LaMn3Ge2 in P6_3/mmc, No. 194 by ML-r2SCAN => plasma energy 2.91 eV
Ti4Fe5Ga in P4/mmm, No. 123 by ML-r2SCAN => plasma energy 3.26 eV
HfPt3 in P6_3/mmc, No. 194 by ML-r2SCAN => plasma energy 2.10 eV
Sc5Ni4Ga in P4/mmm by ML-r2SCAN => plasma energy 5.17 eV
La4Rh8P9 in Cmcm, No. 63 by ML-r2SCAN => plasma energy 2.04 eV
VZrB2 in Pmc2_1, No. 26 by ML-r2SCAN => plasma energy 3.55 eV
YTa3Nb4Sn16 in P4/mmm, No. 123 by ML-r2SCAN => plasma energy 2.56 eV
LaCo2Si2 in I4/mmm, No. 139 by ML-r2SCAN => plasma energy 3.77 eV
SrTi6Nb3Sn3Pd8 in Pm, No. 6 by ML-r2SCAN => plasma energy 1.90 eV
La2CF in R3m, No. 160 by ML-r2SCAN => plasma energy 3.23 eV
CoZn4 in P2_13, No. 198 by ML-r2SCAN+rVV10 => plasma energy 2.74 eV
LaCa3Au2 in P4/mmm, No. 123 by ML-r2SCAN => plasma energy 3.79 eV
Y4Ga16NiIr8Au3 in P3m1, No. 156 by ML-r2SCAN => plasma energy 3.87 eV
MoRe in P4_2/mmc, No. 131 by ML-r2SCAN => plasma energy 6.39 eV
CaY2Pd in Cmcm, No. 63 by ML-r2SCAN => plasma energy 2.30 eV
Ca4Sb2P in I4/mmm, No. 139 by ML-r2SCAN+rVV10 => plasma energy 2.39 eV
ScAu2Si in Cmcm, No. 63 by ML-r2SCAN => plasma energy 3.85 eV
ZrNiRhPt in Pmmm, No. 47 by ML-r2SCAN => plasma energy 4.13 eV
Sc2Ni3Br in R-3m, No. 166 by ML-r2SCAN, from the Fermi surface => mean intraband plasma frequency 3.14 eV
La16MgSc2Al9Ni6 in C2/m, No. 12 by ML-r2SCAN => plasma energy 1.63 eV
Zr2GeAl in P4/mmm, No. 123 by ML-r2SCAN => plasma energy 5.09 eV
TiFeCoSn in F-43m by ML-r2SCAN => plasma energy 3.30 eV
YPt2ZnGe in P4/nmm, No. 129 by ML-r2SCAN => plasma energy 4.67 eV
Rh2TlAs2 in Amm2, No. 38 by ML-r2SCAN => plasma energy 3.41 eV
CuPt2I in Pmma by ML-r2SCAN+rVV10 => plasma energy 2.99 eV
PdIrS4 in I4/mmm, No. 139 by ML-r2SCAN+rVV10 => plasma energy 3.08 eV
MgNiSbAu in R-3, No. 148 by ML-r2SCAN => plasma energy 4.46 eV
BaSr4Zn5 in P4/mmm, No. 123 by ML-r2SCAN => plasma energy 4.42 eV
Ta2FePt9 in P4/mmm, No. 123 by ML-r2SCAN => plasma energy 2.01 eV
CaY4Pt3 in I4/mcm, No. 140 by ML-r2SCAN => plasma energy 2.13 eV
Pd6Ag5Te in Immm, No. 71 by ML-r2SCAN => plasma energy 4.23 eV
Ca2Zn4InAl3 in P-4m2, No. 115 by ML-r2SCAN => plasma energy 6.01 eV